Estimated by a model fitted to DFT

formula, method, remark, result
film of Ag (001) on rutile-type SiO2 (110), ML-predicted r2SCAN+rVV10, this method failed a lab check: a work of adhesion's change between two substrates, interface separation energy 0.76 J/m2
F-43m ZrCoBi(110) on P212121 GeF2(011), ML-predicted r2SCAN+rVV10, -, work of separation per unit area 1.36 J/m2
ε-GaSe (0001) covered by orthorhombic InI (111), ML-predicted r2SCAN+rVV10, -, work of separation per unit area 0.23 J/m2
CsCl-type SmRh (110) covered by monoclinic CuAl (11-2), ML-predicted r2SCAN+rVV10, -, work of separation per unit area 2.8 J/m2
α-SrTa2O6 (100) covered by tetragonal NbPd3 (112), ML-predicted r2SCAN+rVV10, this method failed a lab check: work of separation, work of separation per unit area 1.66 J/m2
orthorhombic PtGe2 (010) covered by fcc Au (100), ML-predicted r2SCAN+rVV10, -, work of separation per unit area 2.32 J/m2
P63/mmc Hf(10-10) on P63/mmc Ti2GaC(0001), ML-predicted r2SCAN+rVV10, -, work of separation per unit area 3.92 J/m2
P6/mmm YCu5(10-10) on R-3 MgPdF6(0001), ML-predicted r2SCAN+rVV10, this method failed a lab check: work of separation, work of separation per unit area 6.95 J/m2
hexagonal Dy (10-10) covered by tetragonal Hf2Ge (112), ML-predicted r2SCAN+rVV10, -, work of separation per unit area 2.79 J/m2
fcc Al (100) covered by kagome CoSn (0001), ML-predicted r2SCAN+rVV10, -, work of separation per unit area 3.57 J/m2
R-3m NaInSe2(10-14) on P-421m BaTe3(001), ML-predicted r2SCAN+rVV10, -, work of separation per unit area 0.27 J/m2
orthorhombic Cs2P3 (001) covered by tetragonal Sn (100), ML-predicted r2SCAN+rVV10, this method failed a lab check: work of separation, work of separation per unit area 0.26 J/m2
P6/mmm LaZn5(10-10) on I4/mcm Mo2B(211), ML-predicted r2SCAN+rVV10, -, work of separation per unit area 3.21 J/m2
cubic Laves phase PrPt2 (110) covered by MoSi2-type TaNi2 (001), ML-predicted r2SCAN+rVV10, -, work of separation per unit area 3.51 J/m2
film of Ni (001) on Ta2O5 (111), ML-predicted r2SCAN+rVV10, this method failed a lab check: a work of adhesion's change between two substrates, interface separation energy 1.66 J/m2
P63/mmc YCuO2(11-22) on Pca21 PtGeSe(010), ML-predicted r2SCAN+rVV10, -, work of separation per unit area 0.92 J/m2